Every entry in this file is a machine-learned estimate of what the listed functional would return, not a calculated or measured result. Some random noise has been added.

This section concerns the Cr interstitial at the plane of contact between Ru and Si(111) (remark: an idealized interface), whose interface segregation energy in estimated r2SCAN is -2.00 eV.
The dopant segregation energy (positive if the dopant prefers the semiconductor interior to every interface site) that estimated r2SCAN assigns to one Nb atom in an interstitial position at the Pb (fcc)/Si(110) interface (remark: an idealized interface) is about -1.6 eV.
Next is Be occupying one Ge site at the buried interface of Lu3Si5-covered Ge(001) (remark: an idealized interface), where estimated r2SCAN puts the segregation energy per atom (most stable interface position minus a position inside the semiconductor) at -1.6 eV.
[estimated r2SCAN] The segregation energy (minimum dopant energy over interface sites minus its energy within the semiconductor) for the Ru interstitial at the interface between Ga and Si(111) (remark: an idealized interface) is -1.7 eV.
Turning to substitutional Te on the Si site placed at the Sr (fcc)-on-Si(111) interface (remark: an idealized interface), the estimated r2SCAN interfacial dopant segregation energy amounts to about -2.2 eV.
The table lists the estimated r2SCAN dopant segregation energy for interstitial vanadium sitting between the VIr film and the Si(111) surface (remark: an idealized interface) as -1.77 eV.
For the segregation energy (minimum dopant energy over interface sites minus its energy within the semiconductor) for interstitial Zn at the junction of Hf3Si2 (U3Si2 type) and Si(111) (remark: an idealized interface), the estimated r2SCAN value is -2.2 eV.
Note that the estimated r2SCAN interface segregation energy for substitutional Te at the interface that Si(001) forms with Ni3Sn4 (remark: an idealized interface) is about -1.6 eV.
Estimated r2SCAN puts the interfacial segregation energy for an interstitial N atom at an interface site in the Zr2Si/Ge(111) stack (remark: an idealized interface) at -3.2 eV.
The estimated r2SCAN number for the best-site segregation energy (interface minus semiconductor interior) of one B atom in an interstitial position where Er meets Si(111) (remark: an idealized interface) is -4.20 eV.
Method: estimated r2SCAN; property: interfacial segregation energy; structure: an interface between Pd5In3 and Ge(001) containing the B interstitial (remark: an idealized interface); value: -2.79 eV.
For reference, the estimated r2SCAN minimum segregation energy (interface minus semiconductor interior, at the most favourable site) for an interstitial Zr atom at the buried interface of a-Zr0.7La0.3O1.85-covered Si(001) (remark: an idealized interface; a learned potential made the glass) is -1.4 eV.
